GeS (space group No. 62) by ML-r2SCAN+rVV10 → elastic constant (C66) 33.5 GPa
IrYTe3 (space group No. 107) by ML-DFT (r2SCAN) → largest spin moment within a sphere 0.38 μB
rhombohedral NiLaO3 by ML-r2SCAN+U → resistivity times mean free path 33.8 ×10⁻¹⁶ Ω m²
MoSc2N (space group No. 129) by ML-DFT (r2SCAN) → reflectance (633 nm) 49.6 %
Mg3V3Sb2Te5S15 (space group P3m1) by ML-r2SCAN+rVV10 → log moment slope with log volume 0.45
Bi2NiY7Te2 (space group No. 62) by ML-DFT (r2SCAN) → states at Fermi level with spin-orbit coupling 0.533 per eV per atom
Al2Si2O7 (space group P63/mmc), (10-10) surface by ML-DFT (r2SCAN) → filled surface states above valence top 0.68 eV
Mn6Ni16P7 (space group Fm-3m) by ML-DFT (r2SCAN) → states at Fermi level 0.386 per eV per atom
Y3SbO7 (space group P212121) by ML-DFT (r2SCAN) → electron density of states mass 0.55 m_e
PtHfB2 (space group No. 62) by ML-DFT (r2SCAN) → vibrational free energy (200 K) 49.4 meV/atom
ErBSe3 (space group No. 36) by ML-r2SCAN+rVV10 → universal anisotropy index 4.6
Pb4Pd3In9 (space group No. 143) by ML-DFT (r2SCAN) → permittivity at 633 nm (ε2) 26.1